# Values estimated by a neural network (not simulated directly)

When the (010) surface plane of Bi$_2$O(SO$_4$)$_2$ in Cmce is calculated with ML-r2SCAN+U, the ionization potential (IP) is 8.0 eV.